formula, space group, theory, formation energy per atom [eV atom⁻¹]
monoclinic InGe₃N₃, P2₁/c, ML-r2SCAN, 0.02
tetragonal YRuAu₄, P4/mmm, ML-r2SCAN, -0.33
orthorhombic TaNbW₆, Cmmm, ML-r2SCAN, -0.07
cubic Ta₁₇Ru₂₅Ni₆Ge₁₆, I-43m, ML-r2SCAN, -0.47
rhombohedral GaSi₆P, R3m, ML-r2SCAN, -0.07
ZrPd2Zn, Fm-3m, ML-r2SCAN, -0.68
orthorhombic ZnSn₂SiO₅, P2₁2₁2₁, ML-r²SCAN+rVV10, -1.99
orthorhombic IrPt, Pmma, ML-r2SCAN, 0.09
tetragonal MnPd₇As₂, I4/mmm, ML-r2SCAN, -0.41
BaIn3SnSb3, P-42m, ML-r²SCAN+rVV10, -0.35
tetragonal La₂Ni₄AlSi₃, P-4m2, ML-r2SCAN, -0.72
Tc8Ni, I4/mmm, ML-r2SCAN, 0.04
hexagonal CdAl, P6₃/mmc, ML-r²SCAN+rVV10, 0.12
monoclinic Sm₂Cr₂C₃, C2/m, ML-r2SCAN, -0.29
orthorhombic Ti₂SnO₆, Imma, ML-r²SCAN+U, -2.81
Ni4CuZn3, P4/mmm, ML-r2SCAN, -0.17
monoclinic Cu₂C₆N₅H₄I, Cc, ML-r²SCAN+rVV10, 0.09
orthorhombic Ba₂HfInCuPdSe₅, Imma, ML-r2SCAN, -1.35
Ba21Zn4SiRh9, R-3m, ML-r2SCAN, -0.25
monoclinic Mg₇Fe₈PoSe₈S₈, Cm, ML-HSEsol, -0.95
cubic Na₃LiF₄, Pm-3m, ML-r2SCAN, -2.97
GaFe2SI5, P-1, ML-r2SCAN, -0.47
Ca3ZnAl8(SeO3)16, P1, ML-HSE06, -1.64
monoclinic Sr₆PrMn₄Ni₉Ge₁₃, Cm, ML-r2SCAN, -0.51